Task: estimate the ML-r2SCAN result for YRhZn4 [F-43m, no. 216].
Answer: ρ_0λ product 229 ×10⁻¹⁶ Ω m²